These calculated values have been blurred a little, so none is exact

Calculations on Mg on Si's site next to N on C's site in 4H-SiC with approximate HSE06 yield an equilibrium binding energy at the valence band's top of 1.14 eV. With approximate HSE06, we obtain for Sr on Zr's site next to Ti on Zr's site in monoclinic ZrO2 a -2/-3 level relative to the VBM of 4.29 eV. With approximate HSE06, we obtain for one N atom in an interstitial position in the first coordination shell of an interstitial N atom in monoclinic HfO2 (P21/c) (remark: N_i can rearrange into a lower defect) a binding energy (attraction positive) for N_i(0) + N_i(0) → N_i–N_i(0) of 2.94 eV. With approximate HSE06, we obtain for the Li_Mg-Na_Mg complex in B1 MgO a pair binding energy at total charge 0 of 0.3 eV. With approximate HSE06, we obtain for the -2 state of C_i in ZrSiO4 (I41/amd) (zircon-type) a rate-limiting migration barrier (along [1 0 0]) of 1.93 eV. Calculations on C on N's site next to Li on Al's site in wurtzite AlN with approximate HSE06 (remark: C_N–Li_Al(+3) can rearrange into a lower defect; C_N–Li_Al can rearrange into a lower defect) yield a binding energy of the complex formed via C_N(+1) + Li_Al(+1) + h⁺ → C_N–Li_Al(+3) of 5.17 eV. With approximate HSE06, we obtain for a complex of Li substituting for Ga and Zn at a Ga site in β-Ga2O3 a fixed-charge binding energy (q = -3) of -1.08 eV. Calculations on the nearest-neighbour configuration of Si at a site normally held by As and the As monovacancy in zinc-blende GaAs with approximate HSE06 (remark: v_As can rearrange into a lower defect) yield a binding energy (positive if they attract) (Fermi level at the conduction band's bottom) of 0 eV. Calculations on the 1NN complex of Zn occupying one In site with N occupying one O site in bixbyite In2O3 (Ia-3) with approximate HSE06 yield a complex binding energy, N_O(0) + Zn_In(-1) → N_O–Zn_In(-1) of 0.06 eV. With approximate HSE06, we obtain for Zr at a Si site beside substitutional S on the O sublattice in quartz (SiO2) (P3221) (remark: S_O–Zr_Si(+3) may not be converged; S_O(+2) may not be converged; the host may rearrange around S_O(+2)) a pair binding energy at total charge +3 of 2.24 eV. Calculations on the Ga_Si-N_Si complex in diamond cubic Si (Fd-3m) with approximate HSE06 yield a binding energy (attraction positive) for Ga_Si(-1) + N_Si(+1) → Ga_Si–N_Si(0) of 1.18 eV. Calculations on C on O's site next to interstitial H in alpha-Al2O3 (R-3c) with approximate HSE06 (remark: C_O–H_i(+7) may not be converged; C_O–H_i(+5) may not be converged; the host may rearrange around C_O–H_i(+5)) yield a +7/+5 level relative to the VBM of 0.54 eV.